Machine-learning estimates, not calculations

With ML-predicted HSE06 hybrid DFT, we obtain for Al on Zr's site next to a vacancy of Zr in monoclinic ZrO2 [P21/c] a binding energy (positive if they attract) (Al_Zr(0) + v_Zr(0) → Al_Zr–v_Zr(0)) of 1.09 eV.

Calculations on a Cr–Ge defect pair (Cr_i–Ge_Zn) in Ga1 In1 O4 Zn1 [P2/m] (atomically ordered alloy) with ML-predicted HSE06 hybrid DFT yield a binding energy (positive if they attract) (Ge_Zn(+2) + Cr_i(+2) → Ge_Zn–Cr_i(+4)) of -1.27 eV.

With ML-estimated HSE06 hybrid DFT, we obtain for a vacancy–Sn defect pair (v_O–Sn_Si) in low quartz (SiO2) a binding energy (positive if they attract) (Sn_Si(0) + v_O(+2) → Sn_Si–v_O(+2)) of 1.24 eV.

With ML-estimated HSE06 hybrid DFT, we obtain for a Ni–Fe defect pair (Ni_i–Fe_Al) in rhombohedral LaAlO3 a binding energy (positive if they attract) (Fe_Al(-1) + Ni_i(0) → Fe_Al–Ni_i(-1)) of 0.53 eV.